| Crystal | Symmetry | System | Theory | Remark | Result |
|---|---|---|---|---|---|
| BaNb gate on a-SiO2 | - | - | ML-DFT-r2SCAN | a learned potential made the glass | work of adhesion Wad for rigid separation 2.49 J/m2 |
| Cd0.25Mg0.75S0.1875Se0.8125/In0.125Al0.875Sb on InAs(110) | - | - | ML-HSE06+SOC | this method failed a lab check | conduction band offset (In0.125Al0.875Sb relative to Cd0.25Mg0.75S0.1875Se0.8125) 0.60 eV |
| CoPt3 | Pm-3m | - | ML-DFT-PBEsol | - | electrical resistivity at 300 K 8.4 μΩ·cm |
| intermetallic GaIrIn2 | Fm-3m | - | ML-DFT-r2SCAN | - | plasma frequency 6.04 eV |
| single-layer PdS2 on a ZrN(100) electrode | - | - | ML-r2SCAN+rVV10 with HSE06 band edges | this method failed a lab check | electron barrier height 0.86 eV |
| CaGa2Te4 (calcium gallium telluride) | I422 | - | ML-DFT-r2SCAN | - | ε_elec from r2SCAN 9.2 |
| Ba(110) on PbF2(111) (fluorite structure) | - | - | ML-r2SCAN+rVV10 with HSE06 band edges | - | electron barrier height 1.21 eV |
| Mg2Hf3O8 (magnesium hafnium oxide) | P63mc | Mg/Hf site exchange, charge: 0 | ML-DFT-r2SCAN | - | total energy change on exchanging the positions of two nearby atoms 0.44 eV |